Estimates, from a fitted model

Columns: ML-estimated formation enthalpy [eV atom⁻¹]; ML-estimated temperature of fusion [K]; ML-estimated volume per atom [Å³/atom]; ML-estimated tensile modulus [GPa]
MgH8Br2O4 -1.25 559 12.0 29.6
Co4YZr4Hf -0.32 1432 18.5 86
Eu2Ge4O11 -2.49 1616 12.6 140
Er6Cr23 0.06 1705 15.3 138
AlK2H5 -0.30 802 14.9 35.0
YEuO3 -3.73 2487 14.5 178
cubic Zn2.01Co0.99Au (Pm-3m) -0.14 1193 13.8 135
PrMo 0.10 1384 24 65
Ta5Ge3 -0.40 2445 16.5 264
Na3Si(NO3)F6 -2.43 607 12.5 39.5
RhHoO3 -2.51 2049 11.3 214
Pr0.2Y0.8Sb5 -0.44 1021 29 62
TiSiO4 -3.20 1677 10.8 241
VCl4 -1.28 463 25 18.3
orthorhombic CdSeO4 (Pmn21) -1.09 1034 13.3 68
Ga5Nd4 -0.70 1493 25 97
PbH6SO7 -1.19 653 10.3 32.5
NbSbH4Cl6 -0.81 361 22 15.0
FeTi3 -0.14 1477 15.4 131
Ag5O6Ti2 -1.54 1176 13.4 73
SmSBr (P21/c) -2.32 1418 28 47.0
Cs2PdI2F4 -1.86 669 27 19.7
RbH2ISe -0.70 445 30 10.0
Te6O6 -0.81 919 18.9 58